monoclinic barium platinum silicide BaPt₂Si₂ (P2₁/c), V_{Ba}⁰, Ba-rich chemical potentials / ML-r2SCAN / ΔEf: 3.7 eV
triclinic HgB₄O₆F₂ (P-1), B–Hg antisite pair, charge: 0 / ML-r2SCAN / E_f (close antisite pair): 3.5 eV
NaTaO₃ (001)/Ag (111) interface / ML-r2SCAN+rVV10 with HSE06 band edges / electron barrier height: 0.3 eV
HfSi3B4 (P63/m) / ML-r2SCAN / shear modulus G: 114 GPa